Q: What does ML-PBEsol with spin–orbit coupling give for Sr<sub>3</sub>Al<sub>2</sub>Sn<sub>2</sub> (space group Immm)?
A: The electron-phonon resistivity at 300 K is 66 μΩ cm.

Q: What does ML-r²SCAN give for Hf2C2N (space group R-3m)?
A: The electron-phonon resistivity at 300 K is 22 μΩ cm.

Q: What does ML-r²SCAN give for MnFe3Ge8 (space group P4/mmm)?
A: The electron-phonon resistivity at 300 K is 67 μΩ cm.

Task: estimate the ML-r²SCAN result for Y<sub>3</sub>Al<sub>2</sub>Sn<sub>2</sub> (space group Immm).
Answer: electron-phonon resistivity at 300 K 41 μΩ cm

Q: What does ML-r²SCAN give for Y3Ni4 (space group R-3)?
A: The electron-phonon resistivity at 300 K is 58 μΩ cm.

Q: What does ML-r²SCAN give for Lu3SeS2 (space group P-3m1)?
A: The electron-phonon resistivity at 300 K is 47 μΩ cm.

Q: What does ML-r²SCAN give for ordered Ir<sub>3</sub>Sn<sub>0.5</sub>Ge<sub>0.5</sub> (space group P4/mmm)?
A: The electron-phonon resistivity at 300 K is 41 μΩ cm.

Task: estimate the ML-r²SCAN result for La<sub>3</sub>YMnCuAs<sub>2</sub>O<sub>4</sub> (space group P-4m2).
Answer: electron-phonon resistivity at 300 K 74 μΩ cm

Task: estimate the ML-r²SCAN result for Y4AgS2 (space group Cmcm).
Answer: electron-phonon resistivity at 300 K 85 μΩ cm

Task: estimate the ML-GGA-PBEsol result for ordered Bi<sub>2</sub>Te<sub>2.5</sub>Se<sub>0.5</sub> (space group C2/m).
Answer: electron-phonon resistivity at 300 K 103 μΩ cm

Task: estimate the ML-r²SCAN result for ScCu3B (space group Pm-3m).
Answer: electron-phonon resistivity at 300 K 26 μΩ cm

Q: What does ML-r²SCAN give for InFe<sub>4</sub>Co<sub>3</sub>B<sub>8</sub> (space group Amm2)?
A: The electron-phonon resistivity at 300 K is 49 μΩ cm.